Predictions of a model fitted to DFT for real and hypothetical materials (not calculations).

When the (110) surface plane of Rb3In2AlTe6 (I4/mcm) is calculated with ML-r2SCAN+rVV10, the ionization potential is 3.4 eV. We ran ML-r2SCAN on RbBa13Ge2IO20 (P-1) and found that its estimated VBM–CBM gap is 2.7 eV.